Na3LiPdPtSe4 (Pmn21); ML-r2SCAN+rVV10; predicted VBM–CBM gap: 0.61 eV
MgTiBi2O6 (P1, triclinic); ML-r²SCAN; predicted VBM–CBM gap: 2.91 eV
C12H8Cl5NO (P-1, triclinic); ML-r2SCAN+rVV10; predicted VBM–CBM gap: 3.32 eV
Ta2MnTe4 (C2/m, monoclinic); ML-r²SCAN; predicted VBM–CBM gap: 0.00 eV